Within ML-DFT (r2SCAN), BeO8Re2 in C2/m is found to have a mean linear CTE at 300 K of 21.0 ppm/°C. MgAl3 in Amm2 was studied in ML-DFT (r2SCAN), where its mean linear CTE at 300 K equals 19.0 ppm/°C. Within ML-DFT (r2SCAN), La2Sc2Si2B in I4/mmm is found to have a mean linear CTE at 300 K of 9.0 ppm/°C. CMgRuSc2 in P4/mmm was studied in ML-r2SCAN, quasi-harmonic to first order, where its r²SCAN orientation-averaged coefficient of linear thermal expansion at 300 K equals 7.8 ppm/°C. Ru2TiWZr2 in P-3m1 was studied in ML-r2SCAN, quasi-harmonic to first order, where its r²SCAN orientation-averaged coefficient of linear thermal expansion at 300 K equals 6.5 ppm/°C. S3Sb8SeTe16 in P21/c was studied in ML-r2SCAN+rVV10, where its mean linear CTE at 300 K equals 16.7 ppm/°C. Within ML-r2SCAN, quasi-harmonic to first order, Ba2Ir2Al3 in C2/m is found to have a r²SCAN orientation-averaged coefficient of linear thermal expansion at 300 K of 10.6 ppm/°C. La3Ta2Rh6 in I4/mmm was studied in ML-DFT (r2SCAN), where its mean linear CTE at 300 K equals 9.0 ppm/°C.